calcium tin nitride CaSnN2 (I-42d, #122) | ML-HSE06 hybrid DFT | predicted band gap: 2.34 eV
C16H19NO3S (P1, #1) | ML-DD-r2SCANH with spin-orbit coupling | predicted band gap: 6.33 eV
lead titanium oxide Pb5TiO8 (Pnnm, #58) | ML-HSE06 hybrid DFT | predicted band gap: 2.42 eV
cesium thallium cobalt oxide Cs21Tl5Co8O26 (P1, #1) | ML-HSE06 hybrid DFT | predicted band gap: 2.45 eV
NiMnFeS4 (Imma) | ML-HSE06 hybrid DFT | predicted band gap: 0.00 eV
manganese bismuth selenide (Fd-3m, #227) | ML-HSE06 hybrid DFT | predicted band gap: 1.73 eV
Ba7SrGe4O16 (C2) | ML-DD-r2SCANH | predicted band gap: 7.03 eV
mercury titanium oxide Hg2TiO4 (Cc, #9) | ML-HSE06 hybrid DFT | predicted band gap: 2.70 eV
Na-Zr-Bi compound Na2Zr3Bi5 (Ibam, #72) | ML-HSE06 with spin-orbit coupling | predicted band gap: 0.00 eV
Zn3InPTe3 (R3m, #160) | ML-evGW0 | predicted band gap: 1.87 eV
LaBiNb2O2N4 (Pmc21) | ML-HSE06 hybrid DFT | predicted band gap: 2.22 eV
cesium hexachlorotungstate(V) (C2/c, #15) | ML-HSE06 hybrid DFT | predicted band gap: 1.29 eV
KSi3H (P1, #1) | ML-HSE06 hybrid DFT | predicted band gap: 1.19 eV
rhenium carbide ReC2 (P63/mmc, #194) | ML-HSE06 hybrid DFT | predicted band gap: 0.00 eV
Cr3Fe3HgAs2 (P-62m) | ML-HSE06 hybrid DFT | predicted band gap: 0.00 eV
Nb6FeMo5Ir3W (Imm2, #44) | ML-HSE06 hybrid DFT | predicted band gap: 0.00 eV